compound  symmetry  method  remark  result
hexagonal AlB2(0001) on rhombohedral GeSb2Te4(0001), fit 2  -  ML-r2SCAN+rVV10  this method failed a lab check  work of separation 0.45 J m-2
CaSn2O5  Pbam  ML-r²SCAN  -  κL (avg., isotopically pure, 300 K, r2SCAN-BTE) 2.29 W/mK
LaS on β-Ga2O3(001)  -  ML-r²SCAN  -  specific interface energy γi -1.84 J m-2
amorphous SiO2/HfO2 with a dipole layer of Ho oxide (3.6×10¹⁴ cations/cm²)  -  ML-r²SCAN  a learned potential made the glass; this method failed a lab check; the HfO2 is largely crystalline  ΔVT -0.340 V
PbSnO3/CaZrO3 (substrate: KTa0.5Sb0.5O3(001))  -  an ML model of a dielectric-dependent hybrid + SOC  this method failed a lab check  conduction-band offset (second layer minus the first layer) 2.14 eV
rhombohedral BiInO2  R-3m, rhombohedral  ML-r2SCAN+rVV10, quasi-harmonic to first order  -  direction-averaged linear expansion coefficient αL(300 K) computed with the r2SCAN functional 8.9 ×10⁻⁶ K⁻¹
amorphous Ni78B12Ga10  -  ML-r²SCAN  a learned potential made the glass  mass density (ρ) 8.61 g/cm³
1T-TaSe2/1L GaS contact  -  ML-r2SCAN+rVV10 with HSE06 band edges  this method failed a lab check  Ec − EF at the interface 1.41 eV
non-crystalline Sb21As36Se43  -  ML-r2SCAN+rVV10  a learned potential made the glass  E 19.4 GPa
tetragonal CaSi2Sb  P4/nbm, tetragonal  ML-r²SCAN  -  ρ(300 K) 41.2 μΩ cm
NbC(100)/1L α-In2Se3 (octahedral In down) contact  -  ML-r2SCAN+rVV10  -  unrelaxed interfacial cleavage energy 0.87 J m-2
(100)-oriented monoclinic Sb3PO6 surface  P21, monoclinic  ML-r2SCAN+rVV10  -  ionisation energy 6.04 eV
orthorhombic Ag2PdPtS4  Cmmm, orthorhombic  ML-r²SCAN  -  ΔEf -0.29 eV per atom
orthorhombic CsLuSiS4  P212121, orthorhombic  ML-r2SCAN+rVV10  without LO-TO splitting  highest Γ-point phonon frequency 571 cm-1
SiO2/HfO2 (amorphous, oxide dipole layer with Tm/Pa = 75/25)  -  ML-r²SCAN  a learned potential made the glass; this method failed a lab check; the HfO2 is largely crystalline  ΔVT -0.142 V
Cr4Se3S3O24  Ibca  ML-HSE  -  estimated band gap Eg 3.38 eV